| formula | symmetry | theory | result |
|---|---|---|---|
| NiMnF4 | No. 30 | ML-r²SCAN+U shifted to the HSE06 gap | birefringence Δn at long wavelengths 0.017 |
| CaGa2Ir2 | No. 139 | ML-DFT-r2SCAN | Poisson's ratio ν 0.34 |
| Ca3Ir4Ga4 | I-43m | ML-DFT-r2SCAN | absorptive part of the interband relative permittivity at 2 eV 10 |
| P212121 BaSiO3(001) on I-42d AgInTe2(001) | - | ML-r²SCAN+rVV10 | minimum atom–atom distance between film and substrate 2.1 Å |